* Ca2FeAlO5 [P21/m]: ML-r2SCAN+U modulus of rigidity (G) 73 GPa
* bilayer CrSe2: ML-r2SCAN+rVV10 (remark: this method failed a lab check) separation work 0.441 J m-2